Estimates for ideal, clean interfaces

ML-r2SCAN+rVV10 run on Pt(001)/TaN(10−10) (tungsten carbide structure) stack (remark: this method has passed no lab check, and failed one on pairs that react) finished: ideal work of separation = 2.51 J/m2
ML-r2SCAN+rVV10 run on hexagonal PdTe(0001) on a CrSi2-type TaGe2(10-11) substrate finished: ideal work of separation = 2.36 J/m2
ML-r2SCAN+rVV10 run on R-3m MoB2(10-14) on P4/nmm AgLaOS(001) (remark: this method failed a lab check: work of separation) finished: ideal work of separation = 1.58 J/m2
ML-r2SCAN+rVV10 run on La(001)/BaWO4(101) (scheelite structure) stack (remark: this method failed a lab check: a work of adhesion's change between two substrates) finished: ideal work of separation = 0.8 J/m2
ML-r2SCAN+rVV10 run on hexagonal Ti2InN(0001) on a 6H SiC(0001)B substrate (remark: this method failed a lab check: work of separation) finished: ideal work of separation = 6.37 J/m2
ML-r2SCAN+rVV10 run on Co(0001) on LaInO3(010) (orthorhombic perovskite structure) (remark: this method failed a lab check: a work of adhesion's change between two substrates) finished: ideal work of separation = 2.1 J/m2
ML-r2SCAN+rVV10 run on tetragonal TaAs(001) on a cubic TlBr(100) substrate (remark: this method failed a lab check: work of separation) finished: ideal work of separation = 0.32 J/m2
ML-r2SCAN+rVV10 run on cubic LaCd(110) on a hexagonal Ti2AlC(0001) substrate finished: ideal work of separation = 2.77 J/m2